Estimates, from a fitted model

Columns: ML-estimated band gap [electronvolts]; ML-estimated melting temperature [kelvin]; ML-estimated compression modulus [gigapascals]; ML-estimated indentation hardness [GPa]; ML-estimated relative permittivity
K2Te0.8Se0.2Br6 (space group P21/c) = 2.04 841 15.5 0.68 9.8
Zn0.04Ba1.96MgTe3 = 2.56 1526 32.6 1.63 12.2
Al0.78B0.22N = 5.95 2110 221 19.6 9.7
Cd2Sc2Sr3S2O5 = 3.26 1800 87 4.45 19.7
Cu1.6Pd6.4SiO6 = 1.15 1333 155 5.4 11.5
In0.81Ag1.19S2.3 = 1.39 1078 60 1.22 15.9
In0.06Ga0.94N = 3.03 2114 191 15.0 10.1
TlP2Br3O13 = 3.72 587 26.7 2.44 8.2
SnS0.96Se0.04 = 1.10 1064 34.6 0.70 31.1
Sn4Zn4K10Se17 = 2.21 1041 20.2 1.11 8.6
AlScBa2S5 = 3.16 1692 52 3.26 13.8
Gd2Na2Sb2Se9 = 1.24 1053 36.2 1.34 21.7
Mg2LaAs2 = 1.10 1865 55 4.50 16.9
Zr0.61Ti0.39S3 (space group P21/m) = 1.47 1404 46.5 3.29 11.8
KAg2GaS3 = 2.46 1018 35.5 1.40 10.1
YLiBaS3 = 3.31 1727 52 2.66 13.2